A fitted model's guesses (not simulated directly):

When an Al3Sc(111)/LiCl(001) stack is calculated with ML-r2SCAN+rVV10 with HSE06 band edges, the barrier height Φ_Bn is 3.82 eV.
We ran ML-r2SCAN+rVV10 with HSE06 band edges on a Pd(111)/CaO(001) stack and found that its barrier height Φ_Bn is 3.23 eV.
When a Cu3Au(111)/ZrSiO4(101) stack is calculated with ML-r2SCAN+rVV10 with HSE06 band edges, the barrier height Φ_Bn is 3.22 eV.
We ran ML-r2SCAN+rVV10 with HSE06 band edges on a Cu(111)/MgO(110) stack and found that its barrier height Φ_Bn is 3.15 eV.
We ran ML-r2SCAN+rVV10 with HSE06 band edges on Tl(0001) on TiO2-ended SrTiO3(001) (cubic perovskite structure) and found that its barrier height Φ_Bn is 0.17 eV.
We ran ML-r2SCAN+rVV10 with HSE06 band edges on a Sb(0001)/GaPO4(01−12) stack and found that its barrier height Φ_Bn is 2.20 eV.
We ran ML-r2SCAN+rVV10 with HSE06 band edges on a NiAl(110)/SnO2-ended BaSnO3(001) stack and found that its barrier height Φ_Bn is -0.31 eV.
We ran ML-r2SCAN+rVV10 with HSE06 band edges on RuAl(110) on SrHfO3(001) (orthorhombic perovskite structure) and found that its barrier height Φ_Bn is 2.07 eV.